These calculated values have been blurred a little, so none is exact

fcc silver [Fm3̄m, cubic], Nb–vacancy pair moving on the Ag sublattice by approximate r2SCAN => energy barrier for three-dimensional migration 0.69 eV
ferroelectric orthorhombic hafnium oxide, substitutional La impurity at the Hf site next to a substitutional Sr impurity at the Hf site (LaHf–SrHf) by approximate HSE06 (remark: the host may rearrange around La_Hf–Sr_Hf(0)) => E(0/-) - E_VBM 1.26 eV
hexagonal gallium nitride, substitutional Ca impurity at the Ga site next to a substitutional Cd impurity at the Ga site (CaGa–CdGa) by approximate HSE06 => E(+/0) - E_VBM -0.61 eV
rutile TiO2 [P42/mnm], Al on Ti's site next to Nb on Ti's site by approximate HSE06 (remark: sensitive to the host's soft mode) => binding energy of the complex (Al_Ti× + Nb_Ti• → (Al_Ti-Nb_Ti)•, positive if bound) 0.14 eV